Estimates, from a fitted model

Columns: ML-estimated bandgap [eV]; ML-estimated rigidity [GPa]; ML-estimated bulk modulus [GPa]
Li₂Mg₀.₂₅Te₀.₇₅WO₆ | 4.0 43.2 73
K0.1Li0.9AlO2 | 7.5 55 91
Pb0.95Ca0.05TiO3 | 3.7 45.7 77
B2Te2S | 2.0 14.2 21.7
Cd₀.₉₇Bi₀.₀₃O₂ | 3.1 36.5 123
CuV₂PdO₇ | 1.8 25.2 57
Ba₄Ta₄V₂Se₆O₃₁ | 3.3 32.2 47.5
C4H1.75Ag5.25O3N3 | 3.1 8.3 21.0
CsZn4Ga5Te12 | 1.7 16.8 27.7
Cu12Hf17(B4O29)2 | 2.7 72 167
barium thioaluminate | 5.0 21.3 37.6
DyP2BiO8 | 4.4 48.3 94
KZnPSe₄ [Pnma] | 2.5 10.4 19.3
Na2PtSe0.2S1.8 | 1.5 17.1 42.5
SnAg₂SiS₄ | 2.2 15.0 39.4
Gd₁.₈Ho₀.₂O₃ | 5.5 61 137
Ba₂In₀.₉₄Ga₀.₀₆SbS₅ | 2.5 21.3 43.2
CdInGaS3.2Se0.8 | 2.8 19.5 41.2
Ca₂V₂H₁.₄O₅.₆ | 1.6 61 112
Al₀.₈₅Ga₀.₁₅As₀.₉₁Sb₀.₀₉ | 1.9 41.0 72
Ga2Se0.7Te2.3 | 1.2 18.4 35.1
Cu₀.₉₉B₀.₀₁Cl₂ | 2.4 7.8 15.6
Hg₀.₅Cd₀.₅Te | 0.38 14.3 39.4
Br6Ba4Se | 4.6 13.7 27.2